Surrogate-model predictions

With estimated r2SCAN+rVV10, we obtain for TiGa$_3$(112) grown on MoP(0001) an ideal work of separation of 4.3 J/m². Calculations on Pm-3m YbIn(110) on F-43m DyNiSb(100) with estimated r2SCAN+rVV10 (remark: this method failed a lab check: work of separation) yield an ideal work of separation of 1.9 J/m². Calculations on R-3m CaCN2(11-20) on R-3m MgCN2(01-12) with estimated r2SCAN+rVV10 yield an ideal work of separation of 0.6 J/m². With estimated r2SCAN+rVV10, we obtain for SrPd$_2$(111) grown on FeAl$_3$Si$_2$(110) an ideal work of separation of 2.2 J/m². With estimated r2SCAN+rVV10, we obtain for Pbca HfO2(001) on P42/nmc ZrO2(001) an ideal work of separation of 3.5 J/m². With estimated r2SCAN+rVV10, we obtain for BiOCl(001) grown on Cu$_2$ZnSnSe$_4$(100) an ideal work of separation of 0.3 J/m². Calculations on P4/mmm TiAlN2(001) [rock salt (100)] on C2/m TiO(20-1) with estimated r2SCAN+rVV10 yield an ideal work of separation of 3.9 J/m². Calculations on Cmmm Ta5B6(010) on Fm-3m ScS(100) with estimated r2SCAN+rVV10 yield an ideal work of separation of 2.5 J/m². Calculations on Pt(001) bonded to rhombohedral trifluoride-structured AlF$_3$(11−20) with estimated r2SCAN+rVV10 (remark: this method failed a lab check: a work of adhesion's change between two substrates) yield an ideal work of separation of 0.3 J/m². With estimated r2SCAN+rVV10, we obtain for TbAs(100) grown on AlB2-type YSi$_2$(11-20) an ideal work of separation of 1.1 J/m². Calculations on Er(0001) grown on TaMoN(001) with estimated r2SCAN+rVV10 yield an ideal work of separation of 2.8 J/m². Calculations on Cd(10-11) grown on AuSn(0001) with estimated r2SCAN+rVV10 yield an ideal work of separation of 2 J/m².